Rough figures, taken from calculations and perturbed at random.

The entry for a F–C defect pair (F_O–C_O) in hafnium zirconium oxide HfZrO4 (Pc, an ordered alloy) records the approximate HSE06 charge-state transition level (1-/2-) referenced to the VBM as about 5.09 eV.
The value we adopt for the approximate r2SCAN binding energy for B_Si (q = -1) + F_i (q = -1) -> (B_Si–F_i) (q = -2) (energy released on pairing) of a F–B defect pair (F_i–B_Si) in 4H-SiC (remark: B_Si–F_i can rearrange into a lower defect) is -0.24 eV.
The approximate r2SCAN number for the energy with respect to the main interfacial site when substituting for nitrogen in the fourth atomic layer of GaN of interfacial N-site Sb in the AlN/GaN(0001) heterostructure (2.85×10¹⁴ per cm²) is about 0.0 eV.
Question: For Mo_i diffusion in C (Fd-3m, diamond-cubic, q = 0) (remark: At the highest saddle the closed shell isn't the lowest electronic state), what is the migration barrier for 3D percolation in approximate r2SCAN? Answer: about 4.2 eV.
Here the energy of segregation per defect for a Σ3(111) grain boundary in molybdenum with carbon segregated to interstitial site 3, in a 2-fold cell is given by approximate r2SCAN as about -1.06 eV.
Approximate r2SCAN puts the ideal work of separation with unrelaxed surfaces for a MoRu/a-SiO2 gate stack (remark: a learned potential made the glass) at about 1.00 J/m2.
For a system consisting of an oxygen divacancy (Vac_O–Vac_O) in rutile GeO2 (P42/mnm) (remark: v_O–v_O(+4) may not be converged), the approximate HSE06 binding energy for Vac_O (q = +2) + Vac_O (q = +2) -> (Vac_O–Vac_O) (q = +4) (energy released on pairing) is -0.6 eV.
Approximate r2SCAN (VASP, relaxed) predicts the change in electron barrier height (ΔΦB,n) for S at film void site 3 (neighbors Ti ×2, Ge ×3, Si ×1) in a-Ti0.62(Si,Ge)0.38/Si0.5Ge0.5 contact stack sample #1 to be 0.00 eV.
Result for Nb3Sb on α-Ga2O3(11-20) (remark: this method failed its lab check), approximate r2SCAN with HSE06 band edges level, ΦBn: 0.18 eV.
The approximate HSE06 + spin-orbit coupling functional places the change in electron barrier height (ΔΦB,n) for the Se dopant occupying Si site 2 in layer 4 of an amorphous Ti0.33(Si,Ge)0.67 contact to Si0.5Ge0.5 (3 Ge and 1 Si nearest neighbors, sample 4) at about -0.5 eV.
Approximate r2SCAN E(d = 3.66 Å) − E(nearest pair) for q = 0 (lowest found) for a N–F defect pair (N_O–F_O) in hafnium oxide HfO2 (Pca21): 0.01 eV.
